Machine-learning estimates, not calculations

With estimated r2SCAN+rVV10, we obtain for Fm-3m Ar(111) on R-3 In6WO12(0001) a separation work of 0.2 J/m^2.

With estimated r2SCAN+rVV10, we obtain for the cubic La(110)/cubic YIr₂(100) interface a separation work of 3.7 J/m^2.

With estimated r2SCAN+rVV10, we obtain for the tetragonal CaHI(001)/orthorhombic AgCuS(010) interface a separation work of 0.3 J/m^2.

With estimated r2SCAN+rVV10, we obtain for TiAl(101) on top of spinel-type ZnAl₂O₄(001) (remark: this method failed a lab check: a work of adhesion's change between two substrates) an ideal work of separation (W_sep) of 1.5 J/m^2.

Calculations on the cubic Cu₃TaS₄(110)/SiC(110) (F-43m) interface with estimated r2SCAN+rVV10 yield a separation work of 1.4 J/m^2.

Calculations on the tetragonal TiH₂(112)/hexagonal WN(10-10) interface with estimated r2SCAN+rVV10 yield a separation work of 2.6 J/m^2.

Calculations on the cubic NaF(100)/orthorhombic Ag₅SbS₄(010) interface with estimated r2SCAN+rVV10 yield a separation work of 0.2 J/m^2.

Calculations on the tetragonal FeNi(101)/tetragonal CoSn₂(101) interface with estimated r2SCAN+rVV10 yield a separation work of 2.7 J/m^2.

Calculations on the tetragonal MoO₂(100)/monoclinic TaSb₂(20-1) interface with estimated r2SCAN+rVV10 yield a separation work of 0.7 J/m^2.

Calculations on the cubic NdHg(111)/cubic PtIn₂(111) interface with estimated r2SCAN+rVV10 yield a separation work of 2 J/m^2.

With estimated r2SCAN+rVV10, we obtain for the tetragonal TiAl₃(001)/cubic TbMg(100) interface a separation work of 2.9 J/m^2.

Calculations on P63/mmc Os(10-11) on C2/m Sr2Ru3O10(100) with estimated r2SCAN+rVV10 yield a separation work of 2.3 J/m^2.

Calculations on the tetragonal In(110)/orthorhombic LiC(101) interface with estimated r2SCAN+rVV10 (remark: this method failed a lab check: work of separation) yield a separation work of 0.4 J/m^2.

With estimated r2SCAN+rVV10, we obtain for the trigonal Sb₂Te(0001)/tetragonal V₈N(100) interface a separation work of 2.6 J/m^2.

With estimated r2SCAN+rVV10, we obtain for the hexagonal VP(10-10)/orthorhombic IrSi(010) interface a separation work of 2.7 J/m^2.

Calculations on P63/mmc Ti3SiC2(0001) on Fd-3m ZrW2(111) with estimated r2SCAN+rVV10 yield a separation work of 5.5 J/m^2.

Calculations on the hexagonal YSi₂(10-11)/trigonal CaZn₂P₂(0001) interface with estimated r2SCAN+rVV10 (remark: this method failed a lab check: work of separation) yield a separation work of 0.9 J/m^2.

With estimated r2SCAN+rVV10, we obtain for Pnma Fe3C(010) on P63/mmc Er(0001) a separation work of 3.2 J/m^2.

Calculations on the rhombohedral Al₂O₃(01-12)/orthorhombic CsCuO(100) interface with estimated r2SCAN+rVV10 yield a separation work of 1 J/m^2.

Calculations on P63/mmc Be(0001) on P63/m Si3N4(10-10) with estimated r2SCAN+rVV10 (remark: this method failed a lab check: work of separation) yield a separation work of 2.2 J/m^2.

Calculations on the tetragonal HfO₂(100)/cubic Cs₂SnCl₆(110) interface with estimated r2SCAN+rVV10 yield a separation work of 0.4 J/m^2.

With estimated r2SCAN+rVV10, we obtain for the cubic CsPbF₃(110)/rhombohedral KDyS₂(10-14) interface a separation work of 0.6 J/m^2.

With estimated r2SCAN+rVV10, we obtain for the cubic Pb(111)/rhombohedral RbYS₂(10-14) interface (remark: this method failed a lab check: work of separation) a separation work of 0.4 J/m^2.

With estimated r2SCAN+rVV10, we obtain for the orthorhombic Nb₃B₄(001)/rhombohedral CuAlO₂(11-20) interface (remark: this method failed a lab check: work of separation) a separation work of 2 J/m^2.